Rough figures, taken from calculations and perturbed at random

formula  space group  system  theory  transition level above valence band (+1/0) [eV]
cubic C  Fd-3m, No. 227  Al-Sn pair (Al_C–Sn_C)  approximate DFT-HSE06  2.85
alpha-quartz SiO2  -  Sn-Zr pair (Sn_Si–Zr_Si)  approximate DFT-HSE06  0.69